Br1 Cu1 O2 Sr2 [R-3m, No. 166] was studied in ML-r2SCAN+rVV10, where its hole effective mass mh* equals 20.4 m₀.

O6 Po2 Rb1 Tl1 [P-1, No. 2] was studied in ML-r2SCAN, where its hole effective mass mh* equals 4.0 m₀.

Within ML-r2SCAN+rVV10, Ba3Ca3U2O12 [C2/m] is found to have a hole effective mass mh* of 3.3 m₀.

Within ML-r2SCAN+rVV10, C1 Rb1 Te1 [Pmma, No. 51] is found to have a hole effective mass mh* of 0.61 m₀.

U(HPO3)2 [P-3m1] was studied in ML-r2SCAN+rVV10, where its hole effective mass mh* equals 16.4 m₀.

Within ML-r2SCAN+rVV10, Br6 F4 In5 K2 Rb1 [Pnma, No. 62] is found to have a hole effective mass mh* of 2.31 m₀.

Br6 Rb2 S1 [Fm-3m, No. 225] was studied in ML-r2SCAN+rVV10, where its hole effective mass mh* equals 1.49 m₀.

Within ML-r2SCAN+U, O6 Si2 V1 [P4_2/mnm, No. 136] is found to have a hole effective mass mh* of 6.3 m₀.

Ac1 Cu2 F8 Na1 [I422, No. 97] was studied in ML-r2SCAN, where its hole effective mass mh* equals 27.8 m₀.

Within ML-r2SCAN+rVV10, Ca3Sb2 [Pnma] is found to have a hole effective mass mh* of 0.52 m₀.

Within ML-r2SCAN, Bi1 F6 La1 [R-3, No. 148] is found to have a hole effective mass mh* of 2.00 m₀.

Br1 Ga3 S4 [C2/m, No. 12] was studied in ML-r2SCAN+rVV10, where its hole effective mass mh* equals 1.54 m₀.

Br2 Cl1 Fr3 [Immm, No. 71] was studied in ML-r2SCAN+rVV10, where its hole effective mass mh* equals 3.14 m₀.

BaWCl3 [C2] was studied in ML-r2SCAN, where its hole effective mass mh* equals 4.0 m₀.

Ti2CoRhAs2 [Pm] was studied in ML-r2SCAN, where its hole effective mass mh* equals 1.19 m₀.

Li2 O18 Rb4 Sb3 Ta3 [P2_1, No. 4] was studied in ML-r2SCAN, where its hole effective mass mh* equals 10.7 m₀.

Within ML-r2SCAN+rVV10, Fr3 H5 Rb2 [C2/m, No. 12] is found to have a hole effective mass mh* of 0.97 m₀.

Within ML-r2SCAN, Mg8 O27 Si1 Zn16 [I-42d, No. 122] is found to have a hole effective mass mh* of 4.0 m₀.

Within ML-HSE06 with spin-orbit coupling where it matters, averaged at 300 K, over all directions, Zn2Be4TeS5 [P1] is found to have a direction-averaged hole mass from HSE06 of 0.72 m₀.

C12 Cu4 F18 I4 N4 [P-1, No. 2] was studied in ML-r2SCAN+rVV10, where its hole effective mass mh* equals 5.6 m₀.

Cs1 Gd1 Te2 [R-3m, No. 166] was studied in ML-r2SCAN+rVV10, where its hole effective mass mh* equals 0.62 m₀.

Within ML-r2SCAN+rVV10, LaAgGeTe3 [P21/m] is found to have a hole effective mass mh* of 0.64 m₀.

Ga3 H8 N1 O1 Si10 [P-1, No. 2] was studied in ML-r2SCAN+rVV10, where its hole effective mass mh* equals 1.00 m₀.

Within ML-r2SCAN+rVV10, Ba8Ni4As3F15 [Ccc2] is found to have a hole effective mass mh* of 1.25 m₀.